Surrogate-model predictions

Calculations on Pnnm Pd₂B(101) deposited on Fd3̄m Si(110) with ML-predicted r2SCAN+rVV10 (remark: this method failed a lab check: work of separation) yield a work of separation of 2.5 J/m^2. With ML-predicted r2SCAN+rVV10, we obtain for P6₃/mmc CuS(0001) deposited on R3̄c CaCO₃(0001) (remark: this method failed a lab check: work of separation) a work of separation of 0.57 J/m^2. With ML-predicted r2SCAN+rVV10, we obtain for I4/mcm RbN3(001) on F-43m ZrCoBi(100) a work of separation of 0.9 J/m^2. Calculations on Im3̄m W(100) deposited on P6₃/mmc WS₂(0001) with ML-predicted r2SCAN+rVV10 (remark: this method failed a lab check: work of separation) yield a work of separation of 1.7 J/m^2. With ML-predicted r2SCAN+rVV10, we obtain for C2/c Ta6S(10-1) on Pm-3n W(100) a work of separation of 4.89 J/m^2. With ML-predicted r2SCAN+rVV10, we obtain for I4/mmm Ba₂PbO₄(001) deposited on P4₂/mnm ZnSb₂O₆(100) a work of separation of 0.65 J/m^2. With ML-predicted r2SCAN+rVV10, we obtain for Pm3̄m Pd₃Sn(111) deposited on Fm3̄m Rh₂P(110) a work of separation of 2.71 J/m^2. Calculations on Fm3̄m NbC(100) deposited on Pnma GeSe(100) with ML-predicted r2SCAN+rVV10 (remark: this method failed a lab check: work of separation) yield a work of separation of 0.71 J/m^2. Calculations on Pa-3 PdSb2(111) on P63/mmc Dy(0001) with ML-predicted r2SCAN+rVV10 yield a work of separation of 2.99 J/m^2. Calculations on Pm3̄m VTc(100) deposited on Im3̄m K(100) with ML-predicted r2SCAN+rVV10 yield a work of separation of 0.93 J/m^2. Calculations on Ni(111) bonded to GeO₂(110) (rutile structure) with ML-predicted r2SCAN+rVV10 (remark: this method failed a lab check: a work of adhesion's change between two substrates) yield a work of separation of 1.49 J/m^2. Calculations on Fm3̄m ThGe(100) deposited on P6₃/mmc NiSb(101̄1) with ML-predicted r2SCAN+rVV10 yield a work of separation of 2.34 J/m^2. Calculations on P2₁ Te₂O₅(100) deposited on I4/mmm Sr₂TiO₄(001) with ML-predicted r2SCAN+rVV10 yield a work of separation of 0.95 J/m^2. With ML-predicted r2SCAN+rVV10, we obtain for Ru(0001) bonded to LaOCl(001) (matlockite structure) (remark: this method failed a lab check: a work of adhesion's change between two substrates) a work of separation of 0.86 J/m^2. Calculations on Cmcm HfSi2(010) on Cmcm Ca3VN3(100) with ML-predicted r2SCAN+rVV10 (remark: this method failed a lab check: work of separation) yield a work of separation of 1.9 J/m^2. Calculations on C2/m AlNbO₄(201̄) deposited on Fm3̄m Ar(111) with ML-predicted r2SCAN+rVV10 yield a work of separation of 0.18 J/m^2.